Estimates, from a fitted model

For each compound: ML-estimated elastic constant c12 [GPa]; ML-estimated volume per atom [Å³]
InS4Sb: 14.4 23.7
CsBa0.8Sr0.2F3: 22.3 23.2
PdV: 78 14.08
rubidium hexabromoplatinate: 10.4 31.6
TiCu2O4: 109 10.76
SrAgF3: 46.7 16.02
Ti1.12Ir0.98Sb0.36Si0.54: 138 15.78
Nb0.07Pt0.93: 213 15.28
Be0.92Cd0.08Te: 40.4 22.9
CNi2P2Tb: 112 13.23
Br9Ca2K5: 7.4 35.2
ordered K0.5Cs0.5Br: 6.6 40.1
Ga0.1Bi0.9: 30.4 32.0
CdGe0.22Si0.78P2: 59 21.2
Ti0.28V0.72: 112 14.85
Co2.605Ni0.32Ca0.081Mg0.069Al1.9Si3O12: 119 9.50